ML-r2SCAN+rVV10 and r2SCAN predicts that Ba₂ZnAs₂P₄ (space group Cmc2₁, #36) has a highest shear-mode piezoelectric charge coefficient of 10.6 pC/N.

ML-r2SCAN gives CaAg2SiSeTe3 (space group P1) a highest shear-mode piezoelectric charge coefficient of 75 pC/N.

ML-r2SCAN gives RbSbAl₂O₆ (space group Cc, #9) a highest shear-mode piezoelectric charge coefficient of 6.0 pC/N.

ML-r2SCAN gives Hf12PN15 (space group R3) a highest shear-mode piezoelectric charge coefficient of 12.7 pC/N.

ML-r2SCAN+rVV10 and r2SCAN predicts that chloryl fluoride (space group P2₁2₁2₁, #19) has a highest shear-mode piezoelectric charge coefficient of 13.9 pC/N.

ML-r2SCAN and HSE06 gives Hg₂Zn₃S₅ (space group C2, #5) a highest shear-mode piezoelectric charge coefficient of 11.0 pC/N.

ML-r2SCAN predicts that Bi₂CdB₂O₇ (space group Pba2, #32) has a highest shear-mode piezoelectric charge coefficient of 9.9 pC/N.

ML-r2SCAN predicts that Mg₄P₆N₁₂S (space group P6̄, #174) has a highest shear-mode piezoelectric charge coefficient of 3.12 pC/N.

ML-r2SCAN gives Cu₃Hf₂O₇ (space group Cmc2₁, #36) a highest shear-mode piezoelectric charge coefficient of 6.7 pC/N.

ML-r2SCAN+rVV10 and HSE06 gives TlVRh₂S₇ (space group C2, #5) a highest shear-mode piezoelectric charge coefficient of 29.1 pC/N.

ML-r2SCAN+rVV10 and r2SCAN gives Cu₃NbTe₂S₂ (space group Cmm2, #35) a highest shear-mode piezoelectric charge coefficient of 5.9 pC/N.

ML-r2SCAN predicts that Ca₂MgO₃ (space group Cmc2₁, #36) has a highest shear-mode piezoelectric charge coefficient of 36 pC/N.